Surrogate-model predictions for known or invented materials

ML-r2SCAN meta-GGA run on amorphous Mo47Si39Nb14 (remark: a learned potential made the glass) finished: volumetric mass density = 7.6 g/cm³
ML-r2SCAN+rVV10 run on amorphous Hf83Al10Si7 oxide (remark: a learned potential made the glass) finished: volumetric mass density = 8.5 g/cm³
ML-r2SCAN+rVV10 run on amorphous Sn47Zn29Y19In5 oxide (remark: a learned potential made the glass) finished: volumetric mass density = 6.2 g/cm³
ML-r2SCAN+rVV10 run on Ge38Sb9Te16Se37 glass (remark: a learned potential made the glass) finished: volumetric mass density = 5.1 g/cm³
ML-r2SCAN+rVV10 run on Hf0.75Ba0.17Al0.08O0.716N0.716 glass (remark: a learned potential made the glass) finished: volumetric mass density = 8.5 g/cm³
ML-r2SCAN+rVV10 run on amorphous Ta53Si36W11 oxide (remark: a learned potential made the glass) finished: volumetric mass density = 5.4 g/cm³
ML-r2SCAN+rVV10 run on Zn43Te36Se21 glass (remark: a learned potential made the glass) finished: volumetric mass density = 5.2 g/cm³
ML-r2SCAN meta-GGA run on glassy Fe61Co30Y9 (remark: a learned potential made the glass) finished: volumetric mass density = 7.5 g/cm³
ML-r2SCAN+rVV10 run on amorphous Si47Ta43B10 oxide (remark: a learned potential made the glass) finished: volumetric mass density = 4.6 g/cm³
ML-r2SCAN+rVV10 run on amorphous Ag52Zn35Ga13 oxide (remark: a learned potential made the glass) finished: volumetric mass density = 6.6 g/cm³
ML-r2SCAN+rVV10 run on (Ta2O5)0.408(MgO)0.366(HfO2)0.127(ZrO2)0.099 glass (remark: a learned potential made the glass) finished: volumetric mass density = 7.1 g/cm³
ML-r2SCAN+rVV10 run on (Sc2O3)0.802(ZrO2)0.198 glass (remark: a learned potential made the glass) finished: volumetric mass density = 4.1 g/cm³
ML-r2SCAN+rVV10 run on non-crystalline 80.4SiO₂-8.7Bi₂O₃-10.9CaO (mol%) (remark: a learned potential made the glass) finished: volumetric mass density = 3.4 g/cm³
ML-r2SCAN meta-GGA run on glassy Co58Ti25B17 (remark: a learned potential made the glass) finished: volumetric mass density = 7.2 g/cm³
ML-r2SCAN+rVV10 run on Ge13Te66Se21 glass (remark: a learned potential made the glass) finished: volumetric mass density = 5.3 g/cm³
ML-r2SCAN meta-GGA run on amorphous Co57P23Nb20 (remark: a learned potential made the glass) finished: volumetric mass density = 8.1 g/cm³
ML-r2SCAN+rVV10 run on (ZnO)0.529(Ga2O3)0.243(In2O3)0.228 glass (remark: a learned potential made the glass) finished: volumetric mass density = 5.9 g/cm³
ML-r2SCAN+rVV10 run on amorphous Sr69Ti31 oxide (remark: a learned potential made the glass) finished: volumetric mass density = 4.3 g/cm³
ML-r2SCAN meta-GGA run on glassy Ni54W21Si25 (remark: a learned potential made the glass) finished: volumetric mass density = 10.7 g/cm³
ML-r2SCAN+rVV10 run on amorphous Hf76N17Al7 oxide (remark: a learned potential made the glass) finished: volumetric mass density = 8.4 g/cm³
ML-r2SCAN+rVV10 run on Ge21Si29Te50 glass (remark: a learned potential made the glass) finished: volumetric mass density = 4.6 g/cm³
ML-r2SCAN+rVV10 run on Hf0.62Mg0.17Zr0.15Si0.06O0.822N0.672 glass (remark: a learned potential made the glass) finished: volumetric mass density = 8.1 g/cm³
ML-r2SCAN+rVV10 run on amorphous Si58Zr42 oxynitride with 37% N (remark: a learned potential made the glass) finished: volumetric mass density = 3.9 g/cm³
ML-r2SCAN+rVV10 run on (Ga2O3)0.87(Nb2O5)0.13 glass (remark: a learned potential made the glass) finished: volumetric mass density = 5.1 g/cm³